Learned estimates of DFT results for possibly hypothetical materials (not calculations):

Within ML-DD-r²SCANH with spin-orbit coupling, BaTiCuO4 (#6) is found to have a smallest vertical gap relative to the band gap Eg, both from DD-r2SCANH of 0.173 eV.

Within ML-DD-r²SCANH with spin-orbit coupling, AuCaCdInSe4 (#82) is found to have a smallest vertical gap relative to the band gap Eg, both from DD-r2SCANH of 0.002 eV.

Dy2B4O9 (#7) was studied in ML-DD-r²SCANH with spin-orbit coupling (remark: 4f levels left out), where its smallest vertical gap relative to the band gap Eg, both from DD-r2SCANH equals 0.090 eV.

AgPrCdS3 (Cmcm) was studied in ML-DD-r²SCANH (remark: 4f levels left out), where its smallest vertical gap relative to the band gap Eg, both from DD-r2SCANH equals 0.041 eV.

SrCaCd2O4 (#65) was studied in ML-DD-r²SCANH with spin-orbit coupling, where its smallest vertical gap relative to the band gap Eg, both from DD-r2SCANH equals 0.374 eV.

Within ML-DD-r²SCANH with spin-orbit coupling, TlAlAs2S5 (#7) is found to have a smallest vertical gap relative to the band gap Eg, both from DD-r2SCANH of 0.125 eV.

Within ML-DD-r²SCANH with spin-orbit coupling, Sr4Pb4S9O3 (#62) is found to have a smallest vertical gap relative to the band gap Eg, both from DD-r2SCANH of 0.022 eV.

Cs3GaP2 (#72) was studied in ML-DD-r²SCANH with spin-orbit coupling, where its smallest vertical gap relative to the band gap Eg, both from DD-r2SCANH equals 0.092 eV.

Within ML-DD-r²SCANH, Li5P3O10 (#15) is found to have a smallest vertical gap relative to the band gap Eg, both from DD-r2SCANH of 0.026 eV.

Within ML-DD-r²SCANH with spin-orbit coupling, MgCdP2O6 (#8) is found to have a smallest vertical gap relative to the band gap Eg, both from DD-r2SCANH of 0.342 eV.

Within ML-DD-r²SCANH with spin-orbit coupling, Li2In2Te3Se (#5) is found to have a smallest vertical gap relative to the band gap Eg, both from DD-r2SCANH of 0.000 eV.

Within ML-DD-r²SCANH with spin-orbit coupling, LiZnP (F-43m) is found to have a smallest vertical gap relative to the band gap Eg, both from DD-r2SCANH of 0.654 eV.

K4MgAl4Ni3F24 (#2) was studied in ML-DD-r²SCANH with spin-orbit coupling, where its smallest vertical gap relative to the band gap Eg, both from DD-r2SCANH equals 0.011 eV.

NiIn2Te4 (#82) was studied in ML-DD-r²SCANH with spin-orbit coupling, where its smallest vertical gap relative to the band gap Eg, both from DD-r2SCANH equals 0.139 eV.

Within ML-DD-r²SCANH with spin-orbit coupling, SrZn2Se2S (#36) is found to have a smallest vertical gap relative to the band gap Eg, both from DD-r2SCANH of 0.000 eV.

bismuthyl fluoride (BiOF) (#31) was studied in ML-DD-r²SCANH, where its smallest vertical gap relative to the band gap Eg, both from DD-r2SCANH equals 0.207 eV.